Estimated by a model fitted to DFT

estimated r2SCAN+rVV10 run on CoAl(110) on MgB-ended MgB2(10−14) (aluminium diboride structure) (remark: this method has passed no lab check, and failed one on pairs that react) finished: work of separation = 2.6 J/m^2
estimated r2SCAN+rVV10 run on Fd-3m ScNi2(111) on Pm-3n W(111) finished: work of separation = 5.1 J/m^2
estimated r2SCAN+rVV10 run on P4/mmm BaNb4O6(001) on P4/mbm Nb3B2(100) finished: work of separation = 2.3 J/m^2
estimated r2SCAN+rVV10 run on NbRuSb(100) (F-43m) on KF(100) (Fm-3m) finished: work of separation = 0.5 J/m^2
estimated r2SCAN+rVV10 run on HfIr3(100) (Pm-3m) on LaMg3(110) (Fm-3m) finished: work of separation = 4 J/m^2
estimated r2SCAN+rVV10 run on P42/mcm AgTaF6(001) on Fm-3m CaO(100) finished: work of separation = 1 J/m^2
estimated r2SCAN+rVV10 run on HoMg(110) (Pm-3m) on Ru2Si(010) (Pnma) finished: work of separation = 3.6 J/m^2
estimated r2SCAN+rVV10 run on MoO2(100) (P2_1/c) on ZrH2(112) (I4/mmm) finished: work of separation = 2.5 J/m^2
estimated r2SCAN+rVV10 run on ZrRu(110) (Pm-3m) on TiO2(112) (I4_1/amd) (remark: this method failed a lab check: work of separation) finished: work of separation = 2 J/m^2
estimated r2SCAN+rVV10 run on Ca(111) deposited on KMgF3(110) (remark: this method failed a lab check: a work of adhesion's change between two substrates) finished: work of separation = 0.6 J/m^2
estimated r2SCAN+rVV10 run on Nb(100) (Im-3m) on CuAl2(101) (I4/mcm) finished: work of separation = 3.9 J/m^2
estimated r2SCAN+rVV10 run on GaS(0001) (P6_3/mmc) on CaCrO4(110) (I4_1/amd) finished: work of separation = 0.2 J/m^2
estimated r2SCAN+rVV10 run on HoMg(110) (Pm-3m) on TiSi2(021) (Cmcm) finished: work of separation = 2.7 J/m^2
estimated r2SCAN+rVV10 run on VN(100) (Fm-3m) on Nb3Si(100) (P4_2/n) finished: work of separation = 2.8 J/m^2
estimated r2SCAN+rVV10 run on Fm-3m Co2MnSn(111) on R-3m Ca2PI(0001) (remark: this method failed a lab check: work of separation) finished: work of separation = 0.8 J/m^2
estimated r2SCAN+rVV10 run on C2/m BaBiO3(111) on Fm-3m ZrO2(110) finished: work of separation = 2 J/m^2
estimated r2SCAN+rVV10 run on AlP(100) (F-43m) on Lu2WO6(100) (P2/c) finished: work of separation = 1.7 J/m^2
estimated r2SCAN+rVV10 run on Zr5Si3(10-10) (P6_3/mcm) on ScGe2(021) (Cmcm) finished: work of separation = 3.2 J/m^2
estimated r2SCAN+rVV10 run on P-3m1 Rb2PtC2(11-20) on R-3m CaCN2(01-12) finished: work of separation = 0.5 J/m^2
estimated r2SCAN+rVV10 run on HfGe2(010) (Cmcm) on Ag(100) (Fm-3m) finished: work of separation = 2.2 J/m^2
estimated r2SCAN+rVV10 run on AlTi4N3(0001) (P6_3/mmc) on ZnTe(111)A (F-43m) (remark: this method failed a lab check: work of separation) finished: work of separation = 2.3 J/m^2
estimated r2SCAN+rVV10 run on Hf3Si2(100) (P4/mbm) on NiSi(001) (Pnma) finished: work of separation = 3.7 J/m^2
estimated r2SCAN+rVV10 run on YbHg(100) (Pm-3m) on MoN(10-10) (P6_3mc) finished: work of separation = 2.9 J/m^2
estimated r2SCAN+rVV10 run on Pbcn FeAl3Si2(001) on Im-3m Ta(100) finished: work of separation = 4.1 J/m^2